Predictions of a model fitted to DFT for possibly hypothetical materials

With ML-r2SCAN+rVV10 with HSE06 band edges, we obtain for single-layer BiOI on a RuAl (110) electrode (remark: this method failed a lab check) a Schottky barrier to the conduction band of -0.47 eV.

With ML-r2SCAN+rVV10 with HSE06 band edges, we obtain for single-layer WSSe (Se side down) on an AuAl2 (111) electrode (remark: this method failed a lab check) a Schottky barrier to the conduction band of 0.86 eV.

With ML-r2SCAN+rVV10 with HSE06 band edges, we obtain for single-layer WSSe (Se side down) on a Sn (100) electrode (remark: this method failed a lab check) a Schottky barrier to the conduction band of 1.04 eV.

With ML-r2SCAN+rVV10 with HSE06 band edges, we obtain for single-layer MoTe2 on a CoSi2 (110) electrode (remark: this method failed a lab check) a Schottky barrier to the conduction band of 0.57 eV.

With ML-r2SCAN+rVV10 with HSE06 band edges, we obtain for single-layer PbI2 on a Ru (10-10) electrode (remark: this method failed a lab check) a Schottky barrier to the conduction band of 0.20 eV.

With ML-r2SCAN+rVV10 with HSE06 band edges, we obtain for single-layer Sb2Te3 on an IrO2 (110) electrode (remark: this method failed a lab check) a Schottky barrier to the conduction band of 0.07 eV.

Calculations on monolayer ZrS3 on AuIn2(111) with ML-r2SCAN+rVV10 with HSE06 band edges (remark: this method failed a lab check) yield a Schottky barrier to the conduction band of 0.10 eV.

With ML-r2SCAN+rVV10 with HSE06 band edges, we obtain for single-layer GaTe on a Mg (0001) electrode (remark: this method failed a lab check) a Schottky barrier to the conduction band of 0.44 eV.

Calculations on single-layer WSSe (S side down) on a Ti2CCl2 electrode with ML-r2SCAN+rVV10 with HSE06 band edges (remark: this method failed a lab check) yield a Schottky barrier to the conduction band of 0.72 eV.

With ML-r2SCAN+rVV10 with HSE06 band edges, we obtain for single-layer ZrSe2 on an AuAl2 (111) electrode (remark: this method failed a lab check) a Schottky barrier to the conduction band of 0.25 eV.

With ML-r2SCAN+rVV10 with HSE06 band edges, we obtain for single-layer MoTe2 on a Mo (110) electrode (remark: this method failed a lab check) a Schottky barrier to the conduction band of 0.65 eV.

With ML-r2SCAN+rVV10 with HSE06 band edges, we obtain for monolayer MoS2 on PdTe2 (remark: this method failed a lab check) a Schottky barrier to the conduction band of 0.65 eV.

Calculations on single-layer MoS2 on a Pt (111) electrode with ML-r2SCAN+rVV10 with HSE06 band edges (remark: this method failed a lab check) yield a Schottky barrier to the conduction band of 0.88 eV.

With ML-r2SCAN+rVV10 with HSE06 band edges, we obtain for single-layer GeS on a VS2 electrode (remark: this method failed a lab check) a Schottky barrier to the conduction band of 2.09 eV.

Calculations on single-layer MoSe2 on a ZrTe2 electrode with ML-r2SCAN+rVV10 with HSE06 band edges (remark: this method failed a lab check) yield a Schottky barrier to the conduction band of 1.16 eV.

With ML-r2SCAN+rVV10 with HSE06 band edges, we obtain for single-layer HfS2 on a Pt3Sn (111) electrode (remark: this method failed a lab check) a Schottky barrier to the conduction band of 0.44 eV.

Calculations on single-layer GeS on a Ta (110) electrode with ML-r2SCAN+rVV10 with HSE06 band edges (remark: this method failed a lab check) yield a Schottky barrier to the conduction band of 1.22 eV.

Calculations on single-layer GaTe on a HfSiS electrode with ML-r2SCAN+rVV10 with HSE06 band edges (remark: this method failed a lab check) yield a Schottky barrier to the conduction band of 1.14 eV.

With ML-r2SCAN+rVV10 with HSE06 band edges, we obtain for single-layer SnSe on an Ir (111) electrode (remark: this method failed a lab check) a Schottky barrier to the conduction band of 0.77 eV.

With ML-r2SCAN+rVV10 with HSE06 band edges, we obtain for single-layer SnS on an AuAl2 (111) electrode (remark: this method failed a lab check) a Schottky barrier to the conduction band of 0.85 eV.

With ML-r2SCAN+rVV10 with HSE06 band edges, we obtain for single-layer SnS on an Ir (110) electrode (remark: this method failed a lab check) a Schottky barrier to the conduction band of 0.72 eV.

Calculations on monolayer MoSe2 on ZrSiSe with ML-r2SCAN+rVV10 with HSE06 band edges (remark: this method failed a lab check) yield a Schottky barrier to the conduction band of 1.19 eV.

With ML-r2SCAN+rVV10 with HSE06 band edges, we obtain for single-layer SnS on a TaSe2 electrode (remark: this method failed a lab check) a Schottky barrier to the conduction band of 1.90 eV.

Calculations on single-layer ZrS3 on an Ir (111) electrode with ML-r2SCAN+rVV10 with HSE06 band edges (remark: this method failed a lab check) yield a Schottky barrier to the conduction band of 0.26 eV.

With ML-r2SCAN+rVV10 with HSE06 band edges, we obtain for single-layer antimonene on a Pb (100) electrode (remark: this method failed a lab check) a Schottky barrier to the conduction band of 0.68 eV.

With ML-r2SCAN+rVV10 with HSE06 band edges, we obtain for single-layer GeS on a HfSiS electrode (remark: this method failed a lab check) a Schottky barrier to the conduction band of 1.54 eV.

With ML-r2SCAN+rVV10 with HSE06 band edges, we obtain for single-layer InSe on a Zn (0001) electrode (remark: this method failed a lab check) a Schottky barrier to the conduction band of 0.21 eV.

With ML-r2SCAN+rVV10 with HSE06 band edges, we obtain for single-layer MoSSe (Se side down) on a HfSiS electrode (remark: this method failed a lab check) a Schottky barrier to the conduction band of 1.17 eV.

Calculations on single-layer Sb2Te3 on a Ta2Se electrode with ML-r2SCAN+rVV10 with HSE06 band edges (remark: this method failed a lab check) yield a Schottky barrier to the conduction band of -0.25 eV.

With ML-r2SCAN+rVV10 with HSE06 band edges, we obtain for single-layer SnO on an IrO2 (110) electrode (remark: this method failed a lab check) a Schottky barrier to the conduction band of 2.24 eV.

With ML-r2SCAN+rVV10 with HSE06 band edges, we obtain for single-layer WSSe (S side down) on a Ti3C2Cl2 electrode (remark: this method failed a lab check) a Schottky barrier to the conduction band of 0.62 eV.

Calculations on single-layer HfS2 on a Mo (110) electrode with ML-r2SCAN+rVV10 with HSE06 band edges (remark: this method failed a lab check) yield a Schottky barrier to the conduction band of 0.41 eV.